Estimates, from a fitted model

# ML-estimated band gap [eV]; ML-estimated thermal conductivity κ [W/(m K)]
AgScSrS3: 2.31 1.3
NaTe2O6: 2.56 3.7
Sc0.32In0.68N: 2.13 14
ZnN2H5.95F0.05Cl2: 5.57 1.5
BrH4ClO4 (I41/a): 4.78 1.0
Ba0.96Eu0.04MnO3: 2.27 2.5
AgEuO2: 2.85 4.2
Ba0.95BiClO2Sr0.05: 3.62 1.2
orthorhombic NbRb3Se4 (Pnma, orthorhombic): 2.56 0.76
monoclinic Tb4MoSe4O4 (C2/m, monoclinic): 0.61 1.8
AgB3: 1.69 21
SnVNaTe4: 0.50 0.67
Al0.4Au0.6Cl3: 2.25 1.3
Cs2Te2PbO8: 2.92 1.1
RbFe2Br3.62Cl1.38: 2.91 0.9
Ca6Zr3V3WN15: 1.85 3.6
MgSmRbSe3: 2.75 1.2
RbNdHgSe3: 2.36 0.66
RbSmSe4: 1.66 1.0
Zn0.99Ca0.01As: 0.92 1.8
NaGe2P4Ga: 1.94 9
Nb2Tl0.9Ag2.1CuS12: 1.42 1.0
Sr0.9Ho0.1B6: 1.16 18
H8C16Cl0.15O2.85: 2.12 3.8
cubic WRb2Cl4Br2 (Fm-3m, cubic): 1.56 0.9
BaGeS2: 2.59 1.3
GaC11.6Al0.4O5: 3.20 7.1
AlAgGeTe4: 0.95 1.0
NZn2BiO6: 3.05 1.2
tetragonal CeSbS2O (P4/nmm, tetragonal): 0.89 1.0
CdLi2Br4: 4.61 0.9
orthorhombic SiSe5 (Cmcm, orthorhombic): 1.53 2.4